{"formula": "trigonal Cd₂Bi₂Te₅", "sg": "#164", "xc": "ML-r²SCAN+rVV10 shifted to the HSE06 gap", "zero-frequency electronic refractive index": 4.54}
{"formula": "cubic RaSi₂S₅", "sg": "#227", "xc": "ML-r²SCAN shifted to the HSE06 gap", "zero-frequency electronic refractive index": 2.12}
{"formula": "trigonal V₂Ga₂S₅", "sg": "#164", "xc": "ML-r²SCAN+rVV10 shifted to the HSE06 gap", "zero-frequency electronic refractive index": 2.64}
{"formula": "monoclinic Cd₂Pu₂LaSr₂O₁₂", "sg": "#15", "xc": "ML-r²SCAN+U shifted to the HSE06 gap", "zero-frequency electronic refractive index": 2.21}
{"formula": "triclinic Al₂Au₂SrBa₂O₅", "sg": "#1", "xc": "ML-r²SCAN shifted to the HSE06 gap", "zero-frequency electronic refractive index": 2.27}
{"formula": "Ag21GeBiCl14F14", "sg": "Amm2", "xc": "ML-r²SCAN shifted to the HSE06 gap", "zero-frequency electronic refractive index": 1.95}
{"formula": "orthorhombic PAsS₃", "sg": "#62", "xc": "ML-r²SCAN+rVV10 shifted to the HSE06 gap", "zero-frequency electronic refractive index": 2.77}
{"formula": "Sr3Cd3P2Se6O23", "sg": "C2/c", "xc": "ML-r²SCAN shifted to the HSE06 gap", "zero-frequency electronic refractive index": 1.81}
{"formula": "monoclinic C₆H₁₄BrNO₅", "sg": "#4", "xc": "ML-r²SCAN+rVV10 shifted to the HSE06 gap", "zero-frequency electronic refractive index": 1.60}
{"formula": "triclinic Os₃AgRb₆K₃Cs₉O₁₉", "sg": "#1", "xc": "ML-r²SCAN shifted to the HSE06 gap", "zero-frequency electronic refractive index": 1.93}
{"formula": "monoclinic Cu₇Tl₂AlHo₄S₁₃", "sg": "#14", "xc": "ML-r²SCAN shifted to the HSE06 gap", "zero-frequency electronic refractive index": 2.69}
{"formula": "tetragonal NbGdRa₂O₆", "sg": "#139", "xc": "ML-r²SCAN+U shifted to the HSE06 gap", "zero-frequency electronic refractive index": 2.08}
{"formula": "monoclinic PaLa₃KCI₁₁", "sg": "#12", "xc": "ML-r²SCAN+rVV10 shifted to the HSE06 gap", "zero-frequency electronic refractive index": 2.08}
{"formula": "Ra2ScAmO6", "sg": "Fm-3m", "xc": "ML-r²SCAN shifted to the HSE06 gap", "zero-frequency electronic refractive index": 2.15}
{"formula": "ZnBrCl", "sg": "Ima2", "xc": "ML-r²SCAN+rVV10 shifted to the HSE06 gap", "zero-frequency electronic refractive index": 1.79}
{"formula": "triclinic PtRa₂Cs₄S₄O₁₄", "sg": "#2", "xc": "ML-r²SCAN shifted to the HSE06 gap", "zero-frequency electronic refractive index": 1.69}
{"formula": "Rb6Pa3Zn2CdF27", "sg": "R-3", "xc": "ML-r²SCAN shifted to the HSE06 gap", "zero-frequency electronic refractive index": 1.512}
{"formula": "monoclinic Cd₇Ca₆F₂₆", "sg": "#8", "xc": "ML-r²SCAN+U shifted to the HSE06 gap", "zero-frequency electronic refractive index": 1.520}
{"formula": "cubic RhHfAs", "sg": "#216", "xc": "ML-r²SCAN+rVV10 shifted to the HSE06 gap", "zero-frequency electronic refractive index": 3.86}
{"formula": "cubic Ga₂Zn₃Si₃O₁₂", "sg": "#230", "xc": "ML-r²SCAN+U shifted to the HSE06 gap", "zero-frequency electronic refractive index": 1.78}
{"formula": "orthorhombic HfAgSbTe₄", "sg": "#74", "xc": "ML-r²SCAN shifted to the HSE06 gap", "zero-frequency electronic refractive index": 3.99}
{"formula": "rhombohedral TaLiF₆", "sg": "#148", "xc": "ML-r²SCAN shifted to the HSE06 gap", "zero-frequency electronic refractive index": 1.486}
{"formula": "triclinic C₁₄H₁₄ZnCl₂Br₂O₄", "sg": "#2", "xc": "ML-r²SCAN+rVV10 shifted to the HSE06 gap", "zero-frequency electronic refractive index": 1.75}
{"formula": "triclinic C₄H₁₀CaN₂O₅", "sg": "#2", "xc": "ML-r²SCAN+rVV10 shifted to the HSE06 gap", "zero-frequency electronic refractive index": 1.597}